These calculated values have been blurred a little, so none is exact

HfO2 (Pca21), oxygen interstitial adjacent to an oxygen interstitial (O_i–O_i) / approximate HSE (remark: the host may rearrange around O_i(+2)) / binding energy (positive if they attract) (O_i(0) + O_i(+2) → O_i–O_i(+2)) 0.63 eV
low quartz (SiO2), carbon substituting for silicon adjacent to tin substituting for silicon (C_Si–Sn_Si) / approximate HSE / transition level above valence band (+1/0) 0.83 eV
diamond cubic Si (Fd-3m), In on Si's site next to interstitial O / approximate HSE / binding energy (positive if they attract) (In_Si(0) + O_i(0) + h⁺ → In_Si–O_i(+1)) -0.08 eV
HfZrO4 (Pc), W on Hf's site next to interstitial H, an ordered alloy / approximate HSE / binding energy (positive if they attract) (W_Hf(0) + H_i(-1) → W_Hf–H_i(-1)) 0.01 eV